Calculated results with some random noise added

rutile TiO2, nearest-neighbour pair of Nb substituting for Ti and a vacancy on the O sublattice / approximate HSE06 (remark: sensitive to the host's soft mode) / charge-conserving binding energy for Nb_Ti(0) + v_O(0) → Nb_Ti–v_O(0): -0.55 eV
silicon, Cl interstitial beside a Ge_Si substitution / approximate HSE06 / binding energy (Fermi level at the conduction band's bottom): -0.17 eV
hafnon (HfSiO4), La_Hf-La_Hf pair / approximate HSE06 / defect-pair binding energy for La_Hf(-1) + La_Hf(0) → La_Hf–La_Hf(-1): 0.29 eV
α-Al2O3, first-neighbour pair formed by substitutional C on the O site and Ga at a site normally held by Al / approximate HSE06 (remark: C_O–Ga_Al(+6) may not be converged; C_O(+6) may not be converged) / binding energy at E_F = the valence band's top: 0.11 eV
zincite (ZnO), complex of a single Sn atom replacing Zn and Si at a site normally held by Zn at nearest-neighbour separation / approximate HSE06 (remark: Si_Zn–Sn_Zn(+4) may not be converged) / binding energy with the Fermi level at mid-gap: -1.14 eV
zinc-blende InP, H_i defect directly beside one Zn atom in place of a host In atom / approximate HSE06 / binding energy with the Fermi level at the valence band's top: 0.76 eV
monoclinic HfO2, complex of Sr at a site normally held by Hf and the Mg-on-Hf substitution at nearest-neighbour separation / approximate HSE06 (remark: Mg_Hf–Sr_Hf(-4) may not be converged) / binding energy at E_F = the conduction band's bottom: -0.71 eV
wurtzite GaN, one N atom in an interstitial position as a nearest neighbour of In occupying one Ga site / approximate HSE06 / binding energy of the 0 complex: -0.3 eV
HfZrO4 (Pc), F_O-La_Hf complex, an ordered alloy / approximate HSE06 (remark: the host may rearrange around F_O–La_Hf(+2); the host may rearrange around La_Hf(+2)) / binding energy with the Fermi level at the host's own trapped hole's level: -0.18 eV
zinc-blende GaAs (F-43m), B_Ga substitution paired with Te substituting for As / approximate HSE06 / complex binding energy with E_F at mid-gap: 0.32 eV
monoclinic Ga2O3, nearest-neighbour configuration of Mg at a site normally held by Ga and a vacant Ga site / approximate HSE06 (remark: Mg_Ga–v_Ga can rearrange into a lower defect; v_Ga can rearrange into a lower defect) / fixed-charge binding energy (q = -2): -0.48 eV
4H-SiC (P63mc), P on Si's site next to S on C's site / approximate HSE06 / charge-neutral pair binding energy: 1.25 eV
α-quartz SiO2, F interstitial as a nearest neighbour of Al substituting for Si / approximate HSE06 (remark: Al_Si–F_i(0) can rearrange into a lower defect; Al_Si–F_i can rearrange into a lower defect; F_i can rearrange into a lower defect) / charge-neutral pair binding energy: 1.23 eV
zinc-blende BAs, Be_B substitution beside arsenic replacing a boron atom / approximate HSE06 / Fermi-level-dependent binding energy at the conduction band's bottom: 0.32 eV
cubic GaP, N atom occupying a P site paired with a Si_Ga substitution / approximate HSE06 / complex binding energy with E_F at the conduction band's bottom: 1.01 eV
sinoite (Si2N2O), V_O-V_Si complex / approximate HSE06 (remark: the host may rearrange around v_O–v_Si(+2); a lower state of v_O–v_Si(+2) may be missing; v_Si can rearrange into a lower defect) / binding energy (attraction positive) for v_O(+2) + v_Si(0) → v_O–v_Si(+2): 4.51 eV
InGaZnO4 (P2/m), complex of substitutional Hf on the In sublattice and an O interstitial, an ordered alloy / approximate HSE06 / charge-neutral pair binding energy: 0.27 eV
monoclinic ZrO2, Nb on Zr's site next to a vacancy of Zr / approximate HSE06 (remark: the host may rearrange around Nb_Zr–v_Zr(0); the host may rearrange around v_Zr(0); v_Zr can rearrange into a lower defect) / charge-neutral pair binding energy: 2.12 eV
α-quartz GeO2 (P3121), Hf on Ge's site next to P on Ge's site / approximate HSE06 / binding energy at E_F = the host's own trapped hole's level: 0.41 eV
wurtzite BeO (P63mc), nearest-neighbour pair of substitutional Li on the Be site and the Be vacancy / approximate HSE06 (remark: Li_Be–v_Be(+1) can rearrange into a lower defect; Li_Be–v_Be can rearrange into a lower defect) / pair binding energy (Li_Be(0) + v_Be(+1) → Li_Be–v_Be(+1)): 0.18 eV
rhombohedral LaAlO3, substitutional Mg on the Al site as a nearest neighbour of Ca occupying one La site / approximate HSE06 / binding energy for Ca_La(0) + Mg_Al(0) → Ca_La–Mg_Al(0): 0.84 eV
tetragonal rutile SnO2, Zn on the Sn sublattice directly beside In occupying one Sn site / approximate HSE06 (remark: the host may rearrange around In_Sn–Zn_Sn(0)) / neutral-state association energy: 0.97 eV
MgO (Fm-3m), complex of a boron atom occupying a magnesium site and fluorine at an oxygen site / approximate HSE06 (remark: B_Mg–F_O can rearrange into a lower defect) / fixed-charge binding energy for B_Mg(0) + F_O(+1) → B_Mg–F_O(+1): 1.15 eV
cuprite Cu2O, complex of Cl on the O site and a H atom at an interstitial site / approximate HSE06 / binding energy (positive if they attract) (Fermi level at the valence band's top): 0.15 eV